orthorhombic CrErO3 by ML-r2SCAN+U -> formation energy -3.29 eV/atom
NbAlSr4O8 (P21/c, #14) by ML-r²SCAN -> hole mass 7.6 m_e
Ga0.9375Al0.0625P/AlSb0.1875As0.8125, coherently strained to (001)-oriented GaAs by ML-HSE06 with spin–orbit coupling (remark: this method failed a lab check) -> hole barrier from the first layer into the second -0.15 eV
bilayer PtCaTeO6 by ML-r2SCAN+rVV10 (remark: this method failed a lab check) -> work of separation 0.416 J/m²
MnMg4Te4Se (I4/mcm, #140) by ML-r2SCAN+rVV10 -> mean electron effective mass 0.97 m_e
Mo0.79Hf0.12Ta0.09 amorphous alloy by ML-r²SCAN (remark: a learned potential made the glass) -> density 11.14 g/cm³
Ba3Sc8SbTe3 (Immm) by ML-r2SCAN+rVV10 (remark: without LO-TO splitting) -> highest zone-center phonon frequency 243 cm-1
O-doped Cu at 500 K by ML-r²SCAN -> free energy of segregation to grain boundaries -0.87 eV
Ga2NbTi3C2 (P3m1, #156), neutral V_C defect, C-rich by ML-r²SCAN -> formation energy 3.25 eV
orthorhombic Fe3Al2Si4(010) covered by orthorhombic Fe3C(011), coincidence cell 2 by ML-r2SCAN+rVV10 (remark: this method failed a lab check) -> work of separation 3.94 J/m²
IrGe (Pnma, #62) by ML-PBEsol -> estimated band gap 0.00 eV
VSbO5 (Pnma, #62) by ML-HSE06 -> estimated band gap 3.65 eV
Au2NbGa (P4/mmm) by ML-r²SCAN -> shear modulus 42.8 GPa
SnCr4Te8 (Cm, #8) by ML-HSE06 -> estimated band gap 0.00 eV
cubic TbAs(100) contact to rhombohedral ZnPtF6(01-12) by ML-r2SCAN+rVV10 with HSE06 band edges (remark: this method failed a lab check; 4f levels left out) -> electron barrier 0.77 eV
Hf4ScN (R3c, #161), (11-20) face by ML-r²SCAN -> work function 3.46 eV